Calculated results with some random noise added

Formula & Symmetry & System & Method & Remark & Result \\
\hline
fluorite CaF₂ & - & V_F-V_F complex & approximate DFT-HSE06 & at or just beyond a band edge in HSE06 & transition level above valence band (-1/-2) 9.58 eV \\
4H-SiC & P63mc & Mg on Si's site next to Mg on Si's site & approximate DFT-HSE06 & Mg_Si–Mg_Si can rearrange into a lower defect & binding energy (positive if they attract) (Mg_Si(-2) + Mg_Si(-1) → Mg_Si–Mg_Si(-3)) -0.52 eV \\
w-AlN & - & Ge_Al-V_N complex & approximate DFT-HSE06 & - & binding energy (positive if they attract) (Ge_Al(+1) + v_N(+2) → Ge_Al–v_N(+3)) -0.64 eV \\
zinc blende CdTe & - & Ag_Cd-P_Te complex & approximate DFT-HSE06 & the host may rearrange around Ag_Cd–P_Te(0) & transition level above valence band (+2/0) 0.12 eV \\
alpha-quartz SiO2 & P3221 & Ga on Si's site next to interstitial Li & approximate DFT-HSE06 & Ga_Si–Li_i can rearrange into a lower defect & binding energy (positive if they attract) (Ga_Si(-1) + Li_i(+1) → Ga_Si–Li_i(0)) 1.3 eV \\
diamond cubic Si & Fd-3m & Al on Si's site next to B on Si's site & approximate DFT-HSE06 & Al_Si–B_Si(0) may not be converged & binding energy (positive if they attract) (Al_Si(-1) + B_Si(-1) + 2 h⁺ → Al_Si–B_Si(0)) 0.63 eV \\
θ-Al₂O₃ & - & Hf_Al-Si_Al complex & approximate DFT-HSE06 & - & binding energy (positive if they attract) (between neutral defects) 1.86 eV \\
monoclinic HfO2 & P21/c & Sn on Hf's site next to a vacancy of Hf & approximate DFT-HSE06 & the host may rearrange around Sn_Hf–v_Hf(0); Sn_Hf–v_Hf can rearrange into a lower defect; the host may rearrange around v_Hf(0) & binding energy (positive if they attract) (Sn_Hf(0) + v_Hf(0) → Sn_Hf–v_Hf(0)) -0.4 eV \\
m-ZrO₂ & - & Nb_Zr-Hᵢ complex & approximate DFT-HSE06 & - & transition level above valence band (0/-1) 3.59 eV \\
HfSiO4 & I41/amd & Y on Hf's site next to a vacancy of O & approximate DFT-HSE06 & - & binding energy (positive if they attract) (Y_Hf(-1) + v_O(-1) → Y_Hf–v_O(-2)) -0.3 eV \\
argutite (GeO₂) & - & V_Ge-Hᵢ complex & approximate DFT-HSE06 & v_Ge–H_i can rearrange into a lower defect; v_Ge can rearrange into a lower defect & binding energy (positive if they attract) (v_Ge(-3) + H_i(+1) → v_Ge–H_i(-2)) 3.19 eV \\
LiTaO3 & R3c & S migration by the vacancy mechanism, rhombohedral, on O's site, paired with a vacancy of O, charge +2 & approximate DFT-HSE06 & The lowest form's or the saddle's largest moves, in the smaller cell and then in HSE06, add up to over 0.8 Å, so HSE06's value is less sure & migration barrier (within the (0 0 1) plane) 1.36 eV \\
ordered Hf₀.₅Zr₀.₅O₂ & Pc, #7 & La_Hf-Y_Hf complex, long-range-ordered alloy & approximate DFT-HSE06 & - & binding energy (positive if they attract) (La_Hf(0) + Y_Hf(0) → La_Hf–Y_Hf(0)) 0.75 eV \\
InGaZnO4 & P2/m & vacancy of In next to interstitial H, an ordered alloy & approximate DFT-HSE06 & - & binding energy (positive if they attract) (v_In(-2) + H_i(+1) → v_In–H_i(-1)) 1.93 eV \\
2H-WS₂ & P6₃/mmc, #194 & C_S-V_S complex & approximate DFT-HSE06 & - & binding energy (positive if they attract) (between neutral defects) 1.37 eV \\
alpha-SnO & P4/nmm & Na on Sn's site next to a vacancy of Sn & approximate DFT-HSE06 & - & binding energy (positive if they attract) (Fermi level at mid-gap) -0.35 eV \\
wurtzite GaN & - & As_N-Hᵢ complex & approximate DFT-HSE06 & - & binding energy (positive if they attract) (As_N(0) + H_i(-1) → As_N–H_i(-1)) 0.74 eV \\
ZnSe & F4̄3m, #216 & interstitial Ca diffusion, zinc-blende, charge state +2 & approximate DFT-HSE06 & - & migration barrier (in all three dimensions) 1.06 eV \\
diamond-cubic Ge & Fd-3m & vacancy of Ge next to interstitial F & approximate DFT-HSE06 & - & transition level above valence band (+1/0) 0.42 eV \\
anatase TiO2 & I41/amd & Al on Ti's site next to interstitial H & approximate DFT-HSE06 & - & binding energy (positive if they attract) (between neutral defects) 2.97 eV \\
rhombohedral LaAlO3 & R-3c & La vacancy & approximate DFT-HSE06 & - & transition level above valence band (+2/+1) -0.14 eV \\
cubic GaAs & - & Be_Ga-Be_Ga complex & approximate DFT-HSE06 & - & binding energy (positive if they attract) (Fermi level at mid-gap) -0.44 eV \\
zinc blende InP & - & O_P-P_In complex & approximate DFT-HSE06 & - & binding energy (positive if they attract) (between neutral defects) 1.99 eV \\
Cu2O & Pn-3m & Na on Cu's site next to Zn on Cu's site & approximate DFT-HSE06 & - & binding energy (positive if they attract) (Fermi level at mid-gap) 0.16 eV \\
β-Ga2O3 & C2/m & C on O's site next to interstitial Ga & approximate DFT-HSE06 & - & transition level above valence band (+3/+1) 2.29 eV \\
beta-Si3N4 & P63/m & Si on N's site next to interstitial O & approximate DFT-HSE06 & Si_N–O_i can rearrange into a lower defect; the host may rearrange around O_i(-2) & binding energy (positive if they attract) (Si_N(-1) + O_i(-2) → Si_N–O_i(-3)) -0.03 eV \\
h-BN & P6₃/mmc, #194 & Be_B-Si_B complex & approximate DFT-HSE06 & Be_B–Si_B(-2) may not be converged & transition level above valence band (0/-2) 4.21 eV \\
cubic Sc₂O₃ & - & Zr_Sc-V_O complex & approximate DFT-HSE06 & - & binding energy (positive if they attract) (Fermi level at mid-gap) -0.92 eV \\
wurtzite ZnO & - & Cu_Zn-Li_Zn complex & approximate DFT-HSE06 & a level of Li_Zn(0) may be missing; Li_Zn probably holds its hole too weakly here & binding energy (positive if they attract) (between neutral defects) 0.61 eV \\
MgO & Fm3̄m, #225 & interstitial B diffusion, rock-salt, charge state -1, unpaired electrons: 2 & approximate DFT-r2SCAN & - & migration barrier (in all three dimensions) 2.9 eV \\
BeO & P6₃mc, #186 & F–vacancy pair moving on the O sublattice, wurtzite, charge state +3 & approximate DFT-r2SCAN & The guest and the vacancy have formal charges of one sign, so they may repel, and be kept together only by the definition & migration barrier (within the (0 0 1) plane) 2.29 eV \\
2H-WSe2 & P63/mmc & Cl on Se's site next to Ta on W's site & approximate DFT-HSE06 & - & binding energy (positive if they attract) (Cl_Se(+1) + Ta_W(-1) → Cl_Se–Ta_W(0)) 0.92 eV \\